# Output of a DFT surrogate for real and hypothetical materials

We ran ML-r2SCAN+rVV10 on a hexagonal Ta₂AlC(0001)/cubic NdCd(110) stack (remark: this method failed a lab check) and found that its work of separation is 3.10 J/m².
We ran ML-r2SCAN+rVV10 on a hexagonal AlN(112̄0)/tetragonal NbIr(100) stack (remark: this method failed a lab check) and found that its work of separation is 3.18 J/m².
When a hexagonal NbGe₂(101̄0)/cubic Na₂S(110) stack is calculated with ML-r2SCAN+rVV10 (remark: this method failed a lab check), the work of separation is 1.01 J/m².
We ran ML-r2SCAN+rVV10 on a tetragonal LaOF(101)/rhombohedral Bi₂Se₃(0001) stack (remark: this method failed a lab check) and found that its work of separation is 0.33 J/m².
We ran ML-r2SCAN+rVV10 on a cubic YNiSb(110)/orthorhombic LaGaO₃(001) stack (remark: this method failed a lab check) and found that its work of separation is 1.74 J/m².
We ran ML-r2SCAN+rVV10 on a hexagonal Ti₂GaN(0001)/tetragonal CaCrO₄(110) stack (remark: this method failed a lab check) and found that its work of separation is 4.46 J/m².
When an orthorhombic ScAlN₂(010) [wurtzite (10-10)]/GaSe(0001) (P6̄m2) stack is calculated with ML-r2SCAN+rVV10 (remark: this method failed a lab check), the work of separation is 0.53 J/m².
When I-42d MgGeAs2(100) on Pmn21 Cu2HgSiS4(110) is calculated with ML-r2SCAN+rVV10 (remark: this method failed a lab check), the work of separation is 0.72 J/m².
We ran ML-r2SCAN+rVV10 on a tetragonal HfSiO₄(100)/orthorhombic ZrGeTe₄(010) stack (remark: this method failed a lab check) and found that its work of separation is 0.30 J/m².
We ran ML-r2SCAN+rVV10 on P-4m2 AlInP2(100) [zincblende (110)] on Pna21 ZnGeN2(100) (remark: this method failed a lab check) and found that its work of separation is 1.78 J/m².
We ran ML-r2SCAN+rVV10 on a tetragonal Cu₂HgSiTe₄(110)/cubic Mo₃Al₂C(100) stack (remark: this method failed a lab check) and found that its work of separation is 2.03 J/m².
When Pm-3m BaMoO3(111) on R-3 CaMgC2O6(10-14) is calculated with ML-r2SCAN+rVV10 (remark: this method failed a lab check), the work of separation is 1.29 J/m².